Machine-learning estimates, not calculations

Q: What does ML-HSE06 give for substitutional Mn on the Al sublattice diffusing with a Al vacancy carrying total charge -3 in Al2O3 in C2/m (θ-phase)?
A: The hopping barrier for long-range diffusion is 2.56 eV.

Task: estimate the estimated HSE06 result for a vacancy on the O sublattice in the first coordination shell of As at a site normally held by O in HfO2 in Pca21.
Answer: binding energy for As_O(-1) + v_O(+1) → As_O–v_O(0) 1.18 eV

Task: estimate the ML-predicted HSE06 result for In on Zn's site next to P on O's site in wurtzite ZnO.
Answer: binding energy (positive if they attract) (In_Zn(+1) + P_O(+1) → In_Zn–P_O(+2)) -0.43 eV

Q: What does ML-predicted HSE06 give for Te on O's site next to W on Zr's site in monoclinic ZrO2?
A: The binding energy (attraction positive) for Te_O(-1) + W_Zr(-1) → Te_O–W_Zr(-2) is 1.2 eV.

Q: What does estimated r2SCAN give for interstitial Cu diffusion in BN in P63/mmc (hexagonal, charge -1)?
A: The diffusion barrier is 0.12 eV.

Q: What does surrogate HSE06 give for S on C's site next to interstitial Cr in diamond (C)?
A: The E_B (neutral) is 3.41 eV.

Task: estimate the ML-estimated HSE06 result for the Hf_Mg-N_i pair in rock-salt MgO.
Answer: binding energy (attraction positive) for Hf_Mg(+2) + N_i(0) → Hf_Mg–N_i(+2) 0.28 eV

Q: What does ML-estimated HSE06 give for a nearest-neighbor pair of Pt on the Ge site and N replacing a Ge atom in germanium (remark: shallow levels aren't counted)?
A: The E_C − ε(+1/0) is 0.59 eV.

Task: estimate the surrogate r2SCAN result for interstitial Mo, q = +3 in GeO2 (rutile).
Answer: energy barrier for diffusion (excluding formation) 2.15 eV

Q: What does ML-estimated HSE06 give for the Cd_Ga-Si_O pair in beta-Ga2O3?
A: The binding energy of the complex formed via Cd_Ga(-1) + Si_O(-1) → Cd_Ga–Si_O(-2) is -0.31 eV.

Q: What does surrogate HSE06 give for Al on Ga's site next to P on Ga's site in wurtzite GaN?
A: The binding energy (positive if they attract) (Al_Ga(0) + P_Ga(0) → Al_Ga–P_Ga(0)) is 0.1 eV.

Q: What does surrogate HSE06 give for a complex of gallium at a silicon site and a Ni_i interstitial in 4H-SiC (remark: shallow levels aren't counted)?
A: The E(+1/0) − E_VBM is 0.54 eV.

Q: What does ML-predicted HSE06 give for Ca substituting for Hf next to a Mn atom occupying a Hf site in HfZrO4 in Pc (an ordered alloy) (remark: shallow levels aren't counted)?
A: The location of ε(0/-1) above the valence band edge is 1.29 eV.

Task: estimate the estimated HSE06 result for a complex of B replacing a Ge atom and a S atom occupying a Si site in zinc-blende SiGe (an ordered alloy).
Answer: association energy for B_Ge(-1) + S_Si(+1) → B_Ge–S_Si(0) 0.39 eV

Task: estimate the ML-HSE06 result for Sc in place of one Y atom beside an As_O substitution in bixbyite Y2O3.
Answer: energy released by the reaction As_O(0) + Sc_Y(0) → As_O–Sc_Y(0) 0.62 eV

Task: estimate the ML-predicted r2SCAN result for the 0 state of mobile interstitial Mn in Sc2O3 (bixbyite).
Answer: migration enthalpy 0.91 eV